{"formula": "Cs2Rb2PtO4", "sg": "C2/m", "xc": "ML-DFT (r2SCAN)", "characteristic Debye temperature Θ [K]": 178}
{"formula": "MnNi₄In", "sg": "No. 12", "xc": "ML-DFT (r2SCAN)", "characteristic Debye temperature Θ [K]": 385}
{"formula": "La₂CuNiSi₄", "sg": "No. 38", "xc": "ML-DFT (r2SCAN)", "characteristic Debye temperature Θ [K]": 429}
{"formula": "La₂IrPt₄Si₃", "sg": "No. 115", "xc": "ML-DFT (r2SCAN)", "characteristic Debye temperature Θ [K]": 224}
{"formula": "BaRa₃Nb₂Co₂O₁₂", "sg": "No. 4", "xc": "ML-r²SCAN+U", "characteristic Debye temperature Θ [K]": 418}
{"formula": "ScCa₃Si₂", "sg": "No. 26", "xc": "ML-DFT (r2SCAN)", "characteristic Debye temperature Θ [K]": 390}
{"formula": "Pd2YAl", "sg": "P63/mmc", "xc": "ML-DFT (r2SCAN)", "characteristic Debye temperature Θ [K]": 292}
{"formula": "Y₄ZnSi₈Ir₈O₂", "sg": "No. 139", "xc": "ML-DFT (r2SCAN)", "characteristic Debye temperature Θ [K]": 384}